Properties predicted by machine learning for known or invented materials (not calculations)

According to ML-DFT-r2SCAN, Ga3 Ge1 Pt1 Rh1 Sc3 in #174 has a light transmittance τ_v of a 10 nm layer of 22.3 %.

At the ML-DFT-r2SCAN level, As2 Au2 Eu1 in #139 shows a max. atomic-sphere spin moment m_s of 6.88 μB.